Formula; Space group; Functional; Enthalpy of formation [eV/atom]
Zr3O; C2/m, #12; ML-r2SCAN; -1.5
Ba4Ca2Pt9O24; R-3m, #166; ML-r2SCAN; -1.5